Estimates for ideal, clean interfaces

compound, method, remark, work of separation [J/m²]
cubic ScAs (100)/hexagonal Nb₃Te₄ (10-10) interface, ML-estimated r²SCAN+rVV10, -, 0.99
bcc Na (111)/orthorhombic Ag₂SeO₄ (001) interface, ML-estimated r²SCAN+rVV10, this method failed a lab check: work of separation, 1.35
cubic CsPbCl₃ (110)/tetragonal Cu₂ZnGeSe₄ (001) interface, ML-estimated r²SCAN+rVV10, -, 0.3
C2/m Pt3Si(11-1) on P-3m1 BaMg2Bi2(0001), ML-estimated r²SCAN+rVV10, this method failed a lab check: work of separation, 1.97
trigonal Sc₂C (0001)/monoclinic ScAl₃N₄ (010) [wurtzite (11-20)] interface, ML-estimated r²SCAN+rVV10, this method failed a lab check: work of separation, 2.26
C40 NbGe₂ (10-11)/monoclinic Ni₃Sn₄ (100) interface, ML-estimated r²SCAN+rVV10, -, 2.64
cubic Na₂Se (110)/orthorhombic CaTiO₃ (001) interface, ML-estimated r²SCAN+rVV10, -, 0.56
bcc Nb (110)/monoclinic MoO₂ (10-1) interface, ML-estimated r²SCAN+rVV10, -, 3.55